Output of a DFT surrogate for possibly hypothetical materials:

Calculations on a neutral Ga vacancy in CdGa3Hg2Sb3S3 (R-3) (Ga-rich) with ML-r²SCAN+rVV10 yield a formation enthalpy of 2.3 eV.
Calculations on tetragonal AlInP2(112) [zincblende (110)] covered by cubic KZnF3(110) with ML-r²SCAN+rVV10 (remark: this method failed a lab check) yield a work of separation W_sep of 1.3 J m⁻².
Calculations on monoclinic ZrCu2O5 (Cc) with ML-r²SCAN yield a G of 65 GPa.
Calculations on Zn vacancy in La2Zn2O5 (Cc) with ML-HSE (remark: further charges may be stable) yield a (0/−) level relative to the valence band maximum of 0.6 eV.